Calculated results with some random noise added

{"formula": "zinc blende InP", "case": "H at an interstitial site neighboring a substitutional Mg impurity at the In site", "xc": "approximate HSE06 hybrid DFT", "E_b (positive means attraction) for neutral defects [eV]": 2.06}
{"formula": "CuAu-type In₀.₅Ga₀.₅As", "case": "substitutional Zn impurity at the Ga site neighboring a substitutional S impurity at the As site, chemically ordered alloy", "xc": "approximate HSE06 hybrid DFT", "E_b (positive means attraction) for E_F at the VBM [eV]": 0.3}
{"formula": "cubic CdTe", "case": "substitutional In impurity at the Cd site neighboring a substitutional In impurity at the Cd site", "xc": "approximate HSE06 hybrid DFT", "E_b (positive means attraction) for In_Cd• + In_Cd• ⇌ (In_Cd–In_Cd)•• [eV]": -0.02}
{"formula": "monoclinic ZrO2", "sg": "P21/c", "case": "Ca on Zr's site next to Nb on Zr's site", "xc": "approximate HSE06 hybrid DFT", "E_b (positive means attraction) for E_F at the CBM [eV]": -0.01}
{"formula": "2H-MoS₂", "case": "vacant Mo site neighboring a substitutional C impurity at the S site", "xc": "approximate HSE06 hybrid DFT", "remark": "C_S–v_Mo can rearrange into a lower defect", "transition level ε(0/-1) measured from the VBM [eV]": 0.33}
{"formula": "diamond cubic Si", "case": "S at a substitutional site neighboring S at a substitutional site", "xc": "approximate HSE06 hybrid DFT", "transition level ε(+1/0) measured from the VBM [eV]": 0.97}
{"formula": "2H-WSe2", "sg": "P63/mmc", "case": "Mo on W's site next to O on Se's site", "xc": "approximate HSE06 hybrid DFT", "E_b (positive means attraction) for Mo_W× + O_Se× ⇌ (Mo_W–O_Se)× [eV]": 0.36}
{"formula": "monoclinic ordered Hf₀.₅Zr₀.₅O₂", "sg": "Pc", "case": "substitutional Ta impurity at the Hf site neighboring a substitutional Al impurity at the Zr site, chemically ordered alloy", "xc": "approximate HSE06 hybrid DFT", "remark": "some electrons of Al_Zr–Ta_Hf(-3) may be the host's own", "transition level ε(-2/-3) measured from the VBM [eV]": 5.33}